Estimated by a model fitted to DFT

estimated HSE06 predicts that the W-Nb pair (W_In–Nb_In) in ZB InP (remark: shallow levels aren't counted) has an E(+/0) - E_VBM of 1.25 eV.
ML-HSE06 predicts that the Sn-Mn pair (Sn_Zn–Mn_Zn) in wurtzite ZnO (remark: shallow levels aren't counted) has an E(3+/2+) - E_VBM of 0.06 eV.
estimated HSE06 gives Pd on Si's site next to interstitial Be in zinc-blende SiGe (space group F-43m) (an ordered alloy) (remark: shallow levels aren't counted) an E(0/-) - E_VBM of 0.84 eV.
surrogate HSE06 gives Nb on Al's site next to Te on N's site in wurtzite AlN (space group P63mc) (remark: shallow levels aren't counted) an E(4+/3+) - E_VBM of 0.04 eV.
ML-predicted HSE06 gives Zn on Zr's site next to Zn on Zr's site in ZrSiO4 (space group I41/amd) (remark: shallow levels aren't counted) an E(2-/3-) - E_VBM of 1.91 eV.
ML-predicted HSE06 gives the Na-H pair (Naᵢ–Hᵢ) in c-BN (remark: shallow levels aren't counted) an E(2+/0) - E_VBM of 3.02 eV.
surrogate HSE06 gives the S-Li pair (S_P–Li_Ga) in 3C-GaP (remark: shallow levels aren't counted) an E(0/-) - E_VBM of 0.21 eV.
ML-HSE06 gives the Be-Sc pair (Beᵢ–Sc_Hf) in ferroelectric orthorhombic HfO₂ (remark: shallow levels aren't counted) an E(+/-) - E_VBM of 4.61 eV.
ML-HSE06 gives the Nb-Be pair (Nb_Ga–Be_Ga) in beta-Ga₂O₃ (remark: shallow levels aren't counted) an E(2+/+) - E_VBM of 0.33 eV.
ML-estimated HSE06 gives the Li-Cr pair (Liᵢ–Crᵢ) in wurtzite BeO (remark: shallow levels aren't counted) an E(2+/+) - E_VBM of 4.88 eV.
estimated HSE06 predicts that B on Si's site next to interstitial O in alpha-quartz SiO2 (space group P3221) (remark: shallow levels aren't counted) has an E(-/3-) - E_VBM of 5.49 eV.
ML-HSE06 predicts that the La-Fe pair (La_Ga–Fe_Ga) in zinc-blende GaAs (space group F-43m) (remark: shallow levels aren't counted) has an E(+/0) - E_VBM of 0 eV.